Machine-learning estimates, not calculations

Calculations on Pm-3m Sc3InN(111) on I4/mmm Rb2CaH4(001) with ML-predicted r2SCAN+rVV10 (remark: this method failed a lab check: work of separation) yield a work of separation of 1.04 J/m². Calculations on Im-3m Na(110) on Cmce Ba2PdF6(100) with ML-predicted r2SCAN+rVV10 (remark: this method failed a lab check: work of separation) yield a work of separation of 1.02 J/m².